Estimated by a model fitted to DFT

With surrogate r2SCAN+rVV10, we obtain for Pm-3m TbZn(100) on Imm2 Cu2GeTe3(010) a work of separation of 2.25 J/m².
Calculations on an Ir2Si(001)/CuCrO2(1-102) stack with surrogate r2SCAN+rVV10 (remark: this method failed a lab check: work of separation) yield a work of separation of 1.75 J/m².
Calculations on a Zr5Te4(100)/LaRu2(110) stack with surrogate r2SCAN+rVV10 yield a work of separation of 1.78 J/m².
With surrogate r2SCAN+rVV10, we obtain for a Ti3O(10-10)/ZrMo2(111) stack a work of separation of 4.49 J/m².
Calculations on a BaNb7O9(001)/CuCl(100) stack with surrogate r2SCAN+rVV10 (remark: this method failed a lab check: work of separation) yield a work of separation of 0.97 J/m².
Calculations on a Sn(101)/RbLuO2(0001) stack with surrogate r2SCAN+rVV10 (remark: this method failed a lab check: work of separation) yield a work of separation of 0.36 J/m².
With surrogate r2SCAN+rVV10, we obtain for Sc(0001) on SrO(110) (rock salt structure) (remark: this method failed a lab check: a work of adhesion's change between two substrates) a work of separation of 2.2 J/m².
With surrogate r2SCAN+rVV10, we obtain for an Ag2F(01-11)/AlAs(110) stack (remark: this method failed a lab check: work of separation) a work of separation of 1.5 J/m².
With surrogate r2SCAN+rVV10, we obtain for Pm-3m BaMoO3(110) on Cmcm CsCuO(110) (remark: this method failed a lab check: work of separation) a work of separation of 0.39 J/m².
With surrogate r2SCAN+rVV10, we obtain for a CaAg(001)/K2PtS2(011) stack (remark: this method failed a lab check: work of separation) a work of separation of 0.63 J/m².
Calculations on a ZrPtGe(001)/Ge(110) stack with surrogate r2SCAN+rVV10 (remark: this method failed a lab check: work of separation) yield a work of separation of 2.29 J/m².
With surrogate r2SCAN+rVV10, we obtain for a BiOBr(001)/In2S3(001) stack a work of separation of 0.32 J/m².
With surrogate r2SCAN+rVV10, we obtain for I-42d CuInS2(101) on R-3 ZnSnF6(01-12) a work of separation of 0.55 J/m².
Calculations on B-terminated aluminium diboride-type ZrB2(0001) with a Be(0001) overlayer with surrogate r2SCAN+rVV10 (remark: this method has passed no lab check, and failed one on pairs that react) yield a work of separation of 3.97 J/m².
With surrogate r2SCAN+rVV10, we obtain for P63/mmc Os(0001) on P63/mmc Pt2Si3(0001) a work of separation of 3.39 J/m².
Calculations on a Ni3B(011)/NiSb(10-10) stack with surrogate r2SCAN+rVV10 yield a work of separation of 2.64 J/m².